Properties predicted by machine learning for known or invented materials

| Formula | Space group | Theory | Room-temperature resistivity [uOhm cm] |
|---|---|---|---|
| Ti₆OS₂ | P3̄1m | ML-DFT (PBEsol) | 68 |
| Zr3O2N | P-3m1 | ML-r2SCAN meta-GGA | 48 |
| Zr₃Rh₄ | R3̄ | ML-r2SCAN meta-GGA | 144 |
| Ga₂Ni₁₃As₇ | P1 | ML-r2SCAN meta-GGA | 71 |
| tantalum diarsenide | P6₂22 | ML-r2SCAN meta-GGA | 62 |
| Zr4NbC4 | I4/m | ML-r2SCAN meta-GGA | 36.6 |
| Sr2Au2AsP | P-6m2 | ML-r2SCAN meta-GGA | 58 |
| ZrTi₃BAs | I4̄m2 | ML-r2SCAN meta-GGA | 45.3 |